Surrogate-model predictions for known or invented materials.

With ML-r²SCAN+rVV10, we obtain for La2Ga2O (No. 123) an elastic shear modulus of 41.2 GPa.

With ML-r2SCAN meta-GGA, we obtain for Y3PdGa3 (No. 12) a plasma frequency of 2.48 eV.